ML-r2SCAN+rVV10 predicts that Cd$_3$Be$_2$K$_2$Te$_6$ [P$\bar{1}$, No. 2] has a bulk modulus of 27.1 GPa.

ML-DFT (r2SCAN) predicts that Sn$_2$IrCa [Cmcm, No. 63] has a bulk modulus of 83 GPa.

ML-r2SCAN+rVV10 gives MgLi$_2$GeSe$_4$ [Pmn2$_1$, No. 31] a bulk modulus of 36.6 GPa.

ML-DFT (r2SCAN) gives Rh$_3$Ni$_2$Ca [P6/mmm, No. 191] a bulk modulus of 166 GPa.

ML-r2SCAN+rVV10 predicts that NiV$_3$S$_8$ [Cm, No. 8] has a bulk modulus of 46.7 GPa.

ML-r2SCAN+D4 gives KAs$_4$PbIO$_7$ [P$\bar{1}$, No. 2] a bulk modulus of 20.4 GPa.

ML-DFT (r2SCAN) predicts that Ag$_5$Al$_2$GeS$_4$ [P2$_1$, No. 4] has a bulk modulus of 61 GPa.

ML-DFT (r2SCAN) gives Na5Cu3Ti4O12 [C2/m] a bulk modulus of 109 GPa.

ML-DFT (r2SCAN) predicts that SrCs$_2$I$_4$ [I4/mmm, No. 139] has a bulk modulus of 11.6 GPa.

ML-DFT (r2SCAN) gives Al$_3$RhBa$_4$ [P$\bar{3}$m1, No. 164] a bulk modulus of 16.3 GPa.

ML-DFT (r2SCAN) gives GaRuGe [P4/nmm, No. 129] a bulk modulus of 155 GPa.

ML-DFT (r2SCAN) predicts that InSi$_{54}$P$_{18}$ [P$\bar{3}$m1, No. 164] has a bulk modulus of 41.6 GPa.